The room-temperature ML-estimated bulk modulus K in Li2CO2.1S0.9 is 27 GPa.

The ML-estimated Debye temperature of Cl₄Sn is 118 K at ambient temperature.

IIRC the ML-estimated elastic constant C11 of AgBiI₆Rb₂ is around 39.2 GPa.

yeah AuI₃ has an ML-estimated thermal conductivity κ of 1.17 W/(m K)